Estimates, from a fitted model

Columns: ML-estimated enthalpy of formation [eV/atom]; ML-estimated volume per atom [Å³]
SrTh2S5 (P21/c) | -2.34 23.9
Ge4U3 | -0.46 21.2
ThNa2P2S8 | -1.13 24.1
UAl2 | -0.31 19.94
NpAg4C5 | 0.40 16.43
USr2O5 | -3.41 15.86
Y2.82Th0.18Fe5O12 | -2.60 11.94